A fitted model's guesses for known or invented materials:

1. Tl (0001)–rock salt-structured NaCl (001) interface: ML-r2SCAN+rVV10 (remark: this method failed a lab check) ideal work of separation 0.26 J m-2
2. Al (111)–Ti-terminated 211 MAX-structured Ti2AlC (0001) interface: ML-r2SCAN+rVV10 (remark: this method failed a lab check) ideal work of separation 3.87 J m-2
3. CuAu (101)–rock salt-structured ZrC (110) interface: ML-r2SCAN+rVV10 (remark: this method failed a lab check) ideal work of separation 3.08 J m-2
4. Tl (0001)–lithiophosphate-structured Li3PO4 (010) interface: ML-r2SCAN+rVV10 (remark: this method failed a lab check) ideal work of separation 0.34 J m-2
5. Al3Sc(111) on Ta3N5(110) (pseudobrookite structure): ML-r2SCAN+rVV10 (remark: this method failed a lab check) ideal work of separation 1.66 J m-2
6. W (110)–FeB-structured TiB (210) interface: ML-r2SCAN+rVV10 (remark: this method failed a lab check) ideal work of separation 5.08 J m-2
7. CuAu (101)–X2 oxyorthosilicate-structured Y2SiO5 (−111) interface: ML-r2SCAN+rVV10 (remark: this method failed a lab check) ideal work of separation 0.94 J m-2
8. CuPd(110) on S-ended Ti2SC(0001) (211 MAX structure): ML-r2SCAN+rVV10 (remark: this method failed a lab check) ideal work of separation 2.05 J m-2
9. CoAl (110)–TaN-terminated TaN (11−21) (ε-TaN type) interface: ML-r2SCAN+rVV10 (remark: this method failed a lab check) ideal work of separation 3.13 J m-2
10. Ca(001) on Li2O(111) (antifluorite structure): ML-r2SCAN+rVV10 (remark: this method failed a lab check) ideal work of separation 0.29 J m-2
11. Mg(0001) on RuB2(110) (ruthenium diboride structure): ML-r2SCAN+rVV10 (remark: this method failed a lab check) ideal work of separation 2.62 J m-2
12. Cd (0001)–rutile-structured MgF2 (101) interface: ML-r2SCAN+rVV10 (remark: this method failed a lab check) ideal work of separation 0.35 J m-2
13. Nb (110)–molybdenum disilicide-structured WSi2 (101) interface: ML-r2SCAN+rVV10 (remark: this method failed a lab check) ideal work of separation 4.33 J m-2
14. Pt (111)–orthorhombic perovskite-structured CaZrO3 (001) interface: ML-r2SCAN+rVV10 (remark: this method failed a lab check) ideal work of separation 1.43 J m-2
15. Ce (111)–N-terminated ε-Fe2N-structured Ta2N (11−21) interface: ML-r2SCAN+rVV10 (remark: this method failed a lab check) ideal work of separation 3.07 J m-2
16. V (110)–baryte-structured BaSO4 (001) interface: ML-r2SCAN+rVV10 (remark: this method failed a lab check) ideal work of separation 0.82 J m-2